These calculated values have been blurred a little, so none is exact

approximate HSE06 gives substitutional Mn on the Ga site paired with one Si atom in place of a host Ga atom at nearest-neighbour distance in wurtzite GaN in P63mc an energy lowering upon pairing, Mn_Ga(-1) + Si_Ga(+1) → Mn_Ga–Si_Ga(0) of 0.55 eV.
approximate HSE06 gives a Bi_Si substitution paired with Te at a Si site in silicon a pair binding energy (Bi_Si(0) + Te_Si(0) → Bi_Si–Te_Si(0)) of 0.57 eV.
approximate HSE06 predicts that the Nb_Hf-F_i complex in monoclinic HfO2 (remark: Nb_Hf–F_i can rearrange into a lower defect; F_i can rearrange into a lower defect) has a binding energy (attraction positive) for Nb_Hf(+1) + F_i(-1) → Nb_Hf–F_i(0) of 0.27 eV.
approximate r2SCAN gives Cl on interstitial sites, q = +1 in Sc2O3 in Ia-3 (bixbyite) a kinetic barrier to long-range diffusion (in all three dimensions) of 1.63 eV.
approximate HSE06 gives the 1NN complex of the Mg-on-Si substitution with a single Li interstitial in quartz (SiO2) in P3221 a complex binding energy, Mg_Si(-1) + Li_i(+1) → Mg_Si–Li_i(0) of 1.55 eV.
approximate HSE06 gives the Mo_W-V_S complex in 2H-WS2 a ε(0/-1) above the valence band maximum of 1.07 eV.
approximate HSE06 gives the nearest-neighbour configuration of a single Se atom replacing P and O on the P sublattice in zinc-blende InP in F-43m (remark: the host may rearrange around O_P–Se_P(0)) a transition level above valence band (+2/0) of 1.06 eV.
approximate HSE06 predicts that substitutional In on the Zn sublattice paired with a missing Se atom in zinc-blende ZnSe in F-43m has a (+1/-1) level measured from the valence band maximum of 2.24 eV.
approximate HSE06 predicts that the Ti_Al-Zr_Al complex in α-Al2O3 has a ε(-1/-2) above the valence band maximum of 7.61 eV.
approximate HSE06 predicts that substitutional germanium on the silicon sublattice paired with a carbon vacancy in 4H-SiC has a E(+2/+1) − E_VBM of 1.63 eV.
approximate HSE06 gives N in place of one O atom paired with a H_i interstitial in baddeleyite (ZrO2) a binding energy of the complex formed via N_O(+1) + H_i(+1) → N_O–H_i(+2) of 0.24 eV.
approximate HSE06 gives the nearest-neighbour configuration of one Ca atom in place of a host La atom and Sr at a site normally held by La in rhombohedral LaAlO3 a pair binding energy (Ca_La(0) + Sr_La(0) → Ca_La–Sr_La(0)) of 0.14 eV.
approximate HSE06 predicts that magnesium at a silicon site paired with magnesium substituting for silicon in beta-Si3N4 in P63/m (remark: the host may rearrange around Mg_Si–Mg_Si(0); the host may rearrange around Mg_Si–Mg_Si(-1)) has a E(0/-1) − E_VBM of 0.71 eV.
approximate HSE06 gives the Ti interstitial in charge state +2 in CaF2 (fluorite-type, unpaired electrons: 2) a long-range migration barrier (in all three dimensions) of 2.99 eV.
approximate HSE06 gives Cl substituting for S paired with a V_S vacancy in zinc-blende ZnS in F-43m (remark: the host may rearrange around Cl_S–v_S(0)) a neutral binding energy of 1.26 eV.
approximate HSE06 gives P at a S site paired with a Ta_Mo substitution in bulk 2H-MoS2 a binding energy of the -2 complex of -0.37 eV.
approximate HSE06 gives substitutional Y on the La site in the first coordination shell of the Al-on-La substitution in hexagonal La2O3 a pair binding energy at total charge 0 of 0.61 eV.
approximate HSE06 gives Al substituting for Ga and a vacancy left by a missing Zn atom on neighbouring sites in InGaZnO4 in P2/m (an ordered alloy) (remark: the host may rearrange around Al_Ga–v_Zn(0); Al_Ga–v_Zn can rearrange into a lower defect; the host may rearrange around v_Zn(0)) a neutral binding energy of 0.22 eV.
approximate r2SCAN gives Cu migration by the interstitial mechanism in Si2N2O in Cmc21 (orthorhombic, charge 0, unpaired electrons: 1) an energy barrier for diffusion (excluding formation) (along [0 0 1]) of 0.12 eV.
approximate HSE06 predicts that a nearest-neighbor pair of oxygen in place of one carbon atom and an oxygen atom occupying a carbon site in diamond has a binding energy (attraction positive) for O_C(-1) + O_C(0) → O_C–O_C(-1) of 5 eV.
approximate HSE06 predicts that a nearest-neighbor pair of a missing Se atom and a Re atom occupying a W site in bulk 2H-WSe2 (remark: the donor level of Re_W is probably too deep) has a binding energy of the -1 complex of 0.78 eV.
approximate HSE06 predicts that the nearest-neighbour configuration of Sn substituting for Ga and a single B atom replacing Ga in zinc-blende GaAs has a binding energy at E_F = the valence band's top of -0.04 eV.